ML-r²SCAN predicts that Rb2GdF5 (C2) has a phonon cut-off frequency ν_max of 453 cm⁻¹. ML-r²SCAN gives LaScCo9Ge (P1) a spin polarization ratio at the Fermi level of -48 %. ML-r²SCAN gives La3Mg7Ga4 (C2/m) an interband contribution to ε_2 at 5 eV of 5.7. ML-r²SCAN gives Y3Zn12Sn (I4/mmm) a solar absorptance of an opaque sample of 35 %. ML-r²SCAN+rVV10 and r²SCAN predicts that Ga4SnO7 (Pc) has a largest longitudinal piezoelectric charge coefficient of 17 pC/N. ML-r²SCAN gives LiPt3B (P-62m) an energy of the lowest plasmon mode of 19 eV. ML-r²SCAN+rVV10 shifted to the HSE06 gap gives Cs2Ge(NH2)6 (P2/m) a direct absorption onset at α = 10 μm⁻¹ of 5.9 eV. ML-HSE06 predicts that a H_i center in Cu6TaNbSe8 (F-43m) (remark: further charges may be stable) has a (+/0) donor level below the conduction band of 1.3 eV. ML-r²SCAN, against HSE06's band edges gives a B_i center in Li2MoO4 (R-3) a depth ΔE of the deepest defect level from the closer of E_c and E_v of 2.7 eV. ML-r²SCAN predicts that Zr2NiGe2 (Immm) has a current spin polarisation P of 13 %. ML-r²SCAN shifted to the HSE06 gap predicts that NbSbAsPO10 (Pna2_1) has an ideal solar conversion efficiency of a 0.5 micron thick PV cell without phonon-assisted absorption of 0 %. ML-r²SCAN gives HfTiNbAl2Fe3 (Cmmm) a r.m.s. Fermi speed of 2.4 ×10⁵ m/s. ML-r²SCAN shifted to the HSE06 gap predicts that Ag2GeSnS4 (Pmn2_1) has a static refractive index n(0) of 2.7. ML-r²SCAN predicts that Fe3AgSn2 (P6/mmm) has a resistivity–mean free path product along the worst axis of 32 ×10⁻¹⁶ Ω m². ML-r²SCAN gives NiRhIrPt (P4mm) an E_form (SOC) of 0.0 eV per atom. ML-r²SCAN predicts that DyMnSn (P6_3/mmc) has an interband ε_2 averaged over 800–2500 nm of 24.